crystal & method & remark & result \\
\hline
interface of In$_{0.25}$Al$_{0.125}$Ga$_{0.625}$As with In$_x$Ga$_{1-x}$As (x = 0.0625) on ZnSe(110) & ML-HSE06 + spin-orbit coupling & this method failed a lab check & conduction-band edge of In$_{0.0625}$Ga$_{0.9375}$As above that of In$_{0.25}$Al$_{0.125}$Ga$_{0.625}$As -0.01 eV \\
interface of In$_x$Ga$_{1-x}$As (x = 0.125) with In$_x$Al$_{1-x}$As (x = 0.25) on GaAs(001) & ML-HSE06 + spin-orbit coupling & this method failed a lab check & conduction-band edge of In$_{0.25}$Al$_{0.75}$As above that of In$_{0.125}$Ga$_{0.875}$As 0.32 eV \\
In0.0625Ga0.9375N/Cd0.1875Zn0.8125O on Mg0.375Zn0.625O(0001) & ML-HSE06 + spin-orbit coupling & this method failed a lab check & conduction-band edge of Cd$_{0.1875}$Zn$_{0.8125}$O above that of In$_{0.0625}$Ga$_{0.9375}$N -0.60 eV \\
interface of Zn$_x$Cd$_{1-x}$Se (x = 0.4375) with Hg$_{0.5}$Zn$_{0.3125}$Cd$_{0.0625}$Mg$_{0.125}$S on InP(001) & ML-HSE06 + spin-orbit coupling & this method failed a lab check & conduction-band edge of Hg$_{0.5}$Zn$_{0.3125}$Cd$_{0.0625}$Mg$_{0.125}$S above that of Zn$_{0.4375}$Cd$_{0.5625}$Se -0.44 eV \\
ZnSe/In0.4375Ga0.5625As0.3125P0.6875 on Si0.25Ge0.75(001) & ML-HSE06 + spin-orbit coupling & this method failed a lab check & conduction-band edge of In$_{0.4375}$Ga$_{0.5625}$As$_{0.3125}$P$_{0.6875}$ above that of ZnSe -0.09 eV \\
In0.6875Ga0.3125As/Si0.8125Ge0.1875 on InP(001) & ML-HSE06 + spin-orbit coupling & this method failed a lab check & conduction-band edge of Si$_{0.8125}$Ge$_{0.1875}$ above that of In$_{0.6875}$Ga$_{0.3125}$As 0.03 eV \\
interface of ZnTe with Hg$_{0.4375}$Zn$_{0.5625}$Se$_{0.125}$Te$_{0.875}$ on ZnTe(001) & ML-HSE06 + spin-orbit coupling & this method failed a lab check & conduction-band edge of Hg$_{0.4375}$Zn$_{0.5625}$Se$_{0.125}$Te$_{0.875}$ above that of ZnTe -0.99 eV \\
In0.125Ga0.875As0.0625Sb0.9375/AlAs0.125Sb0.875 on Al0.0625Ga0.9375Sb(001) & ML-HSE06 + spin-orbit coupling & this method failed a lab check & conduction-band edge of AlAs$_{0.125}$Sb$_{0.875}$ above that of In$_{0.125}$Ga$_{0.875}$As$_{0.0625}$Sb$_{0.9375}$ 0.56 eV \\
interface of GaSb with In$_x$Ga$_{1-x}$Sb (x = 0.0625) on GaSb(001) & ML-HSE06 + spin-orbit coupling & this method failed a lab check & conduction-band edge of In$_{0.0625}$Ga$_{0.9375}$Sb above that of GaSb -0.06 eV \\
In0.3125Ga0.6875As0.3125Sb0.6875/GaSb on In0.125Al0.875Sb(001) & ML-HSE06 + spin-orbit coupling & this method failed a lab check & conduction-band edge of GaSb above that of In$_{0.3125}$Ga$_{0.6875}$As$_{0.3125}$Sb$_{0.6875}$ 0.37 eV \\
interface of In$_{0.125}$Ga$_{0.875}$As$_{0.1875}$Sb$_{0.8125}$ with Al$_x$Ga$_{1-x}$Sb (x = 0.8125) on GaSb(110) & ML-HSE06 + spin-orbit coupling & this method failed a lab check & conduction-band edge of Al$_{0.8125}$Ga$_{0.1875}$Sb above that of In$_{0.125}$Ga$_{0.875}$As$_{0.1875}$Sb$_{0.8125}$ 0.75 eV \\
interface of InAs with CdS on In$_{0.5625}$Al$_{0.4375}$As(001) & ML-HSE06 + spin-orbit coupling & this method failed a lab check & conduction-band edge of CdS above that of InAs 0.27 eV \\
interface of Ge$_{1-x}$Sn$_x$ (x = 0.125) with Si$_{1-x}$Ge$_x$ (x = 0.65625) on Si(001) & ML-HSE06 + spin-orbit coupling & this method failed a lab check & conduction-band edge of Si$_{0.34375}$Ge$_{0.65625}$ above that of Ge$_{0.875}$Sn$_{0.125}$ -0.01 eV \\
In0.3125Ga0.6875As0.25Sb0.75/In0.625Al0.375As0.5625Sb0.4375 on AlAs(001) & ML-HSE06 + spin-orbit coupling & this method failed a lab check & conduction-band edge of In$_{0.625}$Al$_{0.375}$As$_{0.5625}$Sb$_{0.4375}$ above that of In$_{0.3125}$Ga$_{0.6875}$As$_{0.25}$Sb$_{0.75}$ -0.01 eV \\
interface of CdS with In$_{0.25}$Ga$_{0.75}$As$_{0.6875}$Sb$_{0.3125}$ on InP(001) & ML-HSE06 + spin-orbit coupling & this method failed a lab check & conduction-band edge of In$_{0.25}$Ga$_{0.75}$As$_{0.6875}$Sb$_{0.3125}$ above that of CdS 0.15 eV \\
interface of Al$_x$Ga$_{1-x}$N (x = 0.5625) with CdTe on AlN(0001) & ML-HSE06 + spin-orbit coupling & this method failed a lab check & conduction-band edge of CdTe above that of Al$_{0.5625}$Ga$_{0.4375}$N -1.01 eV \\
interface of In$_{0.1875}$Al$_{0.125}$Ga$_{0.6875}$P with Al$_{0.8125}$Ga$_{0.1875}$As$_{0.125}$P$_{0.875}$ on GaAs(001) & ML-HSE06 + spin-orbit coupling & this method failed a lab check & conduction-band edge of Al$_{0.8125}$Ga$_{0.1875}$As$_{0.125}$P$_{0.875}$ above that of In$_{0.1875}$Al$_{0.125}$Ga$_{0.6875}$P -0.34 eV \\
interface of GaAs$_{1-x}$Sb$_x$ (x = 0.6875) with AlAs$_{0.3125}$P$_{0.5}$Sb$_{0.1875}$ on In$_{0.625}$Al$_{0.375}$As(001) & ML-HSE06 + spin-orbit coupling & this method failed a lab check & conduction-band edge of AlAs$_{0.3125}$P$_{0.5}$Sb$_{0.1875}$ above that of GaAs$_{0.3125}$Sb$_{0.6875}$ -0.12 eV \\
interface of In$_x$Al$_{1-x}$Sb (x = 0.1875) with Hg$_x$Cd$_{1-x}$Se (x = 0.25) on InP(001) & ML-HSE06 + spin-orbit coupling & this method failed a lab check & conduction-band edge of Hg$_{0.25}$Cd$_{0.75}$Se above that of In$_{0.1875}$Al$_{0.8125}$Sb -1.18 eV \\
interface of Ge$_{1-x}$Sn$_x$ (x = 0.125) with Si$_{1-x}$Ge$_x$ (x = 0.65625) on InP(001) & ML-HSE06 + spin-orbit coupling & this method failed a lab check & conduction-band edge of Si$_{0.34375}$Ge$_{0.65625}$ above that of Ge$_{0.875}$Sn$_{0.125}$ 0.06 eV \\
interface of In$_x$Ga$_{1-x}$As (x = 0.3125) with In$_{0.5}$Ga$_{0.5}$As$_{0.75}$P$_{0.25}$ on In$_{0.625}$Ga$_{0.375}$P(110) & ML-HSE06 + spin-orbit coupling & this method failed a lab check & conduction-band edge of In$_{0.5}$Ga$_{0.5}$As$_{0.75}$P$_{0.25}$ above that of In$_{0.3125}$Ga$_{0.6875}$As 0.08 eV \\
interface of Al$_x$Ga$_{1-x}$Sb (x = 0.5625) with In$_x$Al$_{1-x}$As (x = 0.4375) on GaSb(001) & ML-HSE06 + spin-orbit coupling & this method failed a lab check & conduction-band edge of In$_{0.4375}$Al$_{0.5625}$As above that of Al$_{0.5625}$Ga$_{0.4375}$Sb -0.68 eV \\
interface of In$_{0.375}$Al$_{0.625}$As$_{0.1875}$P$_{0.8125}$ with In$_{0.3125}$Al$_{0.6875}$As$_{0.125}$P$_{0.875}$ on InP(001) & ML-HSE06 + spin-orbit coupling & this method failed a lab check & conduction-band edge of In$_{0.3125}$Al$_{0.6875}$As$_{0.125}$P$_{0.875}$ above that of In$_{0.375}$Al$_{0.625}$As$_{0.1875}$P$_{0.8125}$ -0.05 eV \\
In0.0625Ga0.9375As0.5P0.5/GaAs on AlP(110) & ML-HSE06 + spin-orbit coupling & this method failed a lab check & conduction-band edge of GaAs above that of In$_{0.0625}$Ga$_{0.9375}$As$_{0.5}$P$_{0.5}$ -0.13 eV \\